These calculated values have been blurred a little, so none is exact.

The approximate r2SCAN+rVV10 with HSE06 band edges functional places the valence band offset E_v(SnO2) − E_v(ScAlN2) for P42/mnm SnO2(100) on Pmc21 ScAlN2(010) [wurtzite (10-10)] at about -1.13 eV.
In the case of SrMg2As2(0001) (P-3m1) covered by indium monoselenide (0001) (R3m), the valence band offset E_v(InSe) − E_v(SrMg2As2) from approximate r2SCAN+rVV10 with HSE06 band edges is -1.7 eV.
Using approximate r2SCAN+rVV10 with HSE06 band edges, we find that the valence band offset E_v(BaMoO4) − E_v(BiF3) for bismuth trifluoride (101) (Pnma) covered by barium molybdate (112) (I41/a) is about 0.9 eV.
The approximate r2SCAN+rVV10 with HSE06 band edges value of the valence band offset E_v(BeTe) − E_v(GaSb) for gallium antimonide (110) (F-43m) covered by beryllium telluride (100) (F-43m) is about -1.15 eV.
With approximate r2SCAN+rVV10 with HSE06 band edges, the valence band offset E_v(Rb2Se) − E_v(Nb2O5) for niobium pentoxide (100) (C2/c) covered by rubidium selenide (111) (Fm-3m) is 3.26 eV.
The approximate r2SCAN+rVV10 with HSE06 band edges prediction for the valence band offset E_v(SrS) − E_v(ZnWO4) of zinc tungstate (010) (P2/c) covered by strontium sulfide (100) (Fm-3m) is about 2.58 eV.
The short answer is that the approximate r2SCAN+rVV10 with HSE06 band edges valence band offset E_v(Ho2O3) − E_v(GeTe) for Ia-3 Ho2O3(110) on Fm-3m GeTe(110) (remark: 4f levels left out) is -2.41 eV.
Result for tin dioxide (110) (P42/mnm) covered by Ba2ZrO4(001) (I4/mmm), approximate r2SCAN+rVV10 with HSE06 band edges level, valence band offset E_v(Ba2ZrO4) − E_v(SnO2): about 1.72 eV.
What does approximate r2SCAN+rVV10 with HSE06 band edges give for the valence band offset E_v(CdCN2) − E_v(LaScO3) of lanthanum scandate (100) (Pnma) covered by cadmium cyanamide (11-20) (R-3m)? about 1.09 eV.
The short answer is that the approximate r2SCAN+rVV10 with HSE06 band edges valence band offset E_v(InSe) − E_v(YAlO3) for yttrium orthoaluminate (110) (Pnma) covered by indium monoselenide (0001) (R3m) is about 2.07 eV.
The approximate r2SCAN+rVV10 with HSE06 band edges number for the valence band offset E_v(CdZnTe2) − E_v(InBr) of P-4m2 CdZnTe2(001) [zincblende (100)] on Cmcm InBr(010) is about -0.5 eV.
